Machine-learning estimates for real and hypothetical materials (not first-principles results):

Ca2LaNbO6 (R3, rhombohedral), europium atom occupying a calcium lattice site, optimal growth conditions for forming the defect by ML-r2SCAN with HSE06 band edges (remark: further charges may be stable) → defect formation energy E^f for a mid-gap Fermi level -0.33 eV
Ba2ZnO3 (C2/c, monoclinic), potassium atom occupying a barium lattice site, optimal growth conditions for forming the defect by ML-r2SCAN with HSE06 band edges (remark: further charges may be stable) → defect formation energy E^f for a mid-gap Fermi level -0.82 eV
CsSrDySe3 (P21/c), As on Se's site by an ML model of the study of a defect (r2SCAN, against HSE06's band edges, with one trapped carrier's self-interaction removed) (remark: further charges may be stable) → formation energy of the defect with the Fermi level at mid-gap, under growth conditions that favour it 0.79 eV
ordered Mg0.4Cd0.6Se (I-4m2, tetragonal), gadolinium atom occupying a magnesium lattice site by an ML model of the study of a defect (r2SCAN+rVV10, against HSE06's band edges, with one trapped carrier's self-interaction removed) (remark: further charges may be stable) → formation energy of the defect with the Fermi level at mid-gap, under growth conditions that favour it 0.34 eV
AlN (P63mc), Zr on Al's site by an ML model of the study of a defect (r2SCAN, against HSE06's band edges) (remark: further charges may be stable) → formation energy of the defect with the Fermi level at mid-gap, under growth conditions that favour it 1.52 eV
YOF (R-3m, rhombohedral), hydrogen in an interstitial position by an ML model of the study of a defect (r2SCAN, against HSE06's band edges) (remark: further charges may be stable) → formation energy of the defect with the Fermi level at mid-gap, under growth conditions that favour it 1.58 eV
SrWO4 (P4/nbm, tetragonal), lanthanum atom occupying a strontium lattice site, optimal growth conditions for forming the defect by ML-r2SCAN with HSE06 band edges (remark: further charges may be stable) → defect formation energy E^f for a mid-gap Fermi level -1.20 eV
BiCoO3 (C2/c, monoclinic), nitrogen atom occupying an oxygen lattice site, optimal growth conditions for forming the defect by ML-r2SCAN with HSE06 band edges (remark: further charges may be stable) → defect formation energy E^f for a mid-gap Fermi level 3.42 eV